Estimates from a network trained on simulations for materials that may not exist (not calculations):

FrOH·H2O (Amm2) was studied in ML-r²SCAN with spin–orbit coupling, where its valence-band spin-splitting strength α_v equals 0.1102 eV Å. Within ML-r2SCAN, SrAu3Sn3 (Pmmn) is found to have a reflectivity (650 nm) of 64.7 %. Se2Ca3 (R-3) was studied in ML-r2SCAN, where its highest polar LO phonon frequency equals 248 cm-1. Within ML-r2SCAN, Pu2S (P63/mmc) is found to have a vibrational free energy F_vib at T = 1000 K of -481 meV/atom. Within ML-PBEsol+U, Bi2CdO4 (P4/ncc) is found to have an electronic polarizability volume of 17.9 Å³ per formula unit. Within ML-r2SCAN, Ni4AgSb (F-43m) is found to have a T_Debye of 334 K. HfP2O7 (P212121) was studied in ML-r2SCAN, where its Poisson's ratio equals 0.273. LaHf7Mn2Ni6 (P4/m) was studied in ML-r2SCAN, where its P(E_F) equals -7 %. Within ML-r²SCAN+rVV10, RbScP2Se5S2 (C2) is found to have a predicted smallest direct gap of 1.77 eV. CaPaF6 (Fm-3m) was studied in ML-r2SCAN, where its magnetic moment per atom equals 0.104 μB/atom. Y7CdF23 (Pm) (evaluated at temperature T = 300 K) was studied in ML-r2SCAN, where its thermal diffusivity due to phonons equals 0.69 mm²/s. Ba3Fe2Ga2Al2S12 (P21) was studied in ML-r²SCAN+U shifted to the HSE06 gap, where its α at 589 nm (direct transitions only) equals 0.0 per μm.